Estimated by a model fitted to DFT

ZnSe, interstitial Re diffusion, triply positive
functional: ML-DFT (r2SCAN)
migration barrier: 1.39 eV

diamond-cubic C, migration of the O_C–V_C pair, net charge 0
functional: ML-estimated DFT (r2SCAN)
migration barrier: 6.35 eV

SrTiO3 [I4/mcm], N migration by the interstitial mechanism, tetragonal, charge -3
functional: ML-DFT (r2SCAN)
migration barrier: 1.64 eV

Ge, interstitial Cr diffusion, triply positive
functional: surrogate DFT (r2SCAN)
migration barrier: 1.01 eV

4H-SiC, interstitial Mn diffusion, doubly positive
functional: ML-estimated hybrid DFT (HSE06)
migration barrier: 2.96 eV

Rh, migration of the Be_Rh–V_Rh pair
functional: surrogate DFT (r2SCAN)
migration barrier: 1.27 eV

GaSb [F-43m], Na migration by the vacancy mechanism, zinc-blende, on Ga's site, paired with a vacancy of Ga, charge +1
functional: ML-estimated hybrid DFT (HSE06)
migration barrier: 1.66 eV

AlN, interstitial P diffusion, singly positive
functional: ML-DFT (r2SCAN)
migration barrier: 1.34 eV

zinc-blende ZnS, interstitial Pt diffusion, singly positive
functional: ML-predicted DFT (r2SCAN)
migration barrier: 0.47 eV

corundum Al2O3, migration of the Se_O–V_O pair, net charge 0
functional: estimated DFT (r2SCAN)
migration barrier: 4.75 eV

ZnTe [F-43m], Nb migration by the vacancy mechanism, zinc-blende, on Zn's site, paired with a vacancy of Zn, charge +1
functional: ML-DFT (r2SCAN)
migration barrier: 1.57 eV

TaC [Fm-3m], Mo migration by the vacancy mechanism, rock-salt, on Ta's site, paired with a vacancy of Ta
functional: ML-predicted DFT (r2SCAN)
migration barrier: 4.97 eV

tetragonal ZrO2, migration of the Hf_Zr–V_Zr pair, net charge -4
functional: ML-estimated hybrid DFT (HSE06)
migration barrier: 3.3 eV

rutile TiO2, migration of the I_O–V_O pair, triply positive
functional: estimated DFT (r2SCAN)
migration barrier: 1.89 eV

rhombohedral LaAlO3, interstitial W diffusion, net charge +4
functional: estimated DFT (r2SCAN)
migration barrier: 2.56 eV

MgO [Fm-3m], Se migration by the vacancy mechanism, rock-salt, on O's site, paired with a vacancy of O, charge -2
functional: ML-predicted DFT (r2SCAN)
migration barrier: 5.15 eV

AlAs, interstitial Cd diffusion, doubly positive
functional: surrogate hybrid DFT (HSE06)
migration barrier: 0.74 eV

GeO2 [P42/mnm], Mn migration by the interstitial mechanism, rutile, charge +2
functional: ML-estimated DFT (r2SCAN)
migration barrier: 0.49 eV

rock-salt TiC, migration of the Se_Ti–V_Ti pair
functional: estimated DFT (r2SCAN)
migration barrier: 5.34 eV

CdTe, migration of the Sn_Cd–V_Cd pair, net charge 0
functional: ML-DFT (r2SCAN)
migration barrier: 1.77 eV

hexagonal BN, interstitial Ru diffusion, doubly positive
functional: ML-hybrid DFT (HSE06)
migration barrier: 0.76 eV

fluorite-type CaF2, interstitial vanadium diffusion, singly positive
functional: ML-estimated DFT (r2SCAN)
migration barrier: 1.68 eV

rhombohedral YOF, interstitial Mn diffusion, doubly positive
functional: surrogate DFT (r2SCAN)
migration barrier: 2.06 eV

Si [Fd-3m], Ga migration by the interstitial mechanism, diamond-cubic, charge +3
functional: ML-estimated DFT (r2SCAN)
migration barrier: 0.91 eV

GaAs, interstitial Cr diffusion, doubly positive
functional: ML-predicted DFT (r2SCAN)
migration barrier: 0.7 eV

zinc-blende BAs, interstitial vanadium diffusion, singly positive
functional: ML-predicted hybrid DFT (HSE06)
migration barrier: 2.3 eV

WS2 [P63/mmc], As migration by the interstitial mechanism, bulk 2H, charge -1
functional: ML-estimated DFT (r2SCAN)
migration barrier: 0.9 eV

ordered ferroelectric Hf0.5Zr0.5O2, interstitial Fe diffusion, triply positive
functional: estimated DFT (r2SCAN)
migration barrier: 2.53 eV

garnet Y3Al5O12, interstitial Sn diffusion, net charge 0
functional: surrogate DFT (r2SCAN)
migration barrier: 0.7 eV

GaP, interstitial Ca diffusion, doubly positive
functional: ML-estimated hybrid DFT (HSE06)
migration barrier: 1.48 eV

WSe2 [P63/mmc], Sb migration by the interstitial mechanism, bulk 2H, charge +1
functional: ML-DFT (r2SCAN)
migration barrier: 1.11 eV

bixbyite Y2O3, interstitial Se diffusion, net charge 0
functional: ML-estimated hybrid DFT (HSE06)
migration barrier: 1.23 eV